Estimates, from a fitted model

For each compound: ML-estimated C12 [GPa]; ML-estimated melting point [K]; ML-estimated volume per atom [Å³]; ML-estimated bulk modulus [GPa]
Al9CoMg3Si5: 58 1100 16.91 85
GeNi2 (#225): 156 1300 11.62 176
Fe3NiTi3: 97 1400 13.33 164
Zn0.85Cd0.15P2: 42.0 1200 20.4 62
NbF (niobium monofluoride) (#229): 63 1400 14.69 105
BrCNiSm (#129): 56 1400 18.42 66
Co2HgMn: 128 1300 13.76 137
Cd2Ge: 38.1 710 22.7 59
NiAl1.6Ga0.4O4: 171 2100 9.46 216
CoNbNi: 159 1500 12.93 216
Ni0.89Pd0.11: 147 1700 11.37 185
CsF4Y: 23.5 1200 18.49 42.5
Nb0.8Mo0.2: 140 2400 17.41 187
Fe0.16Mg0.84: 27.5 890 20.3 51
Nb3Sb6.5Te0.5 (#229): 58 1500 22.9 103
ErAl3.09Fe8.91: 74 1600 13.47 142